These calculated values have been blurred a little, so none is exact

With approximate HSE06, we obtain for one Ca atom in place of a host Hf atom adjacent to the C_O substitutional defect in monoclinic HfO2 (space group P21/c) a binding energy (positive if they attract) (C_O(+2) + Ca_Hf(-2) → C_O–Ca_Hf(0)) of 1.64 eV.